Estimates, from a fitted model

Each compound, then its ML-estimated Debye temperature Θ_D [K]
NbCo$_{2}$Te$_{11}$Cl$_{7}$ 170
F$_{8}$FeGeK$_{2}$ 330
BiS$_{2}$Ge$_{3}$ 220
YbSi 290
CuRh$_{2}$Sn$_{2}$ 290
BaNi$_{2}$N$_{2}$ 330
SrAu$_{2}$As$_{2}$ 190
Ti$_{0.93}$W$_{0.07}$ 330
Co$_{3}$Mo$_{3}$C$_{0.1}$N$_{0.9}$ 480
Ba$_{3}$LaZn$_{3}$Co$_{6}$P$_{9}$ 360
As0.32P0.68 270
Bi$_{4}$Hg$_{3}$O$_{9}$ 180
CeNi$_{2}$Pd$_{2}$ 280
K$_{2}$MgAs$_{2}$ 230
YFe$_{4}$Sb$_{12}$ 310
GdRh$_{1.92}$Ir$_{0.08}$Si$_{2}$ (I4/mmm) 350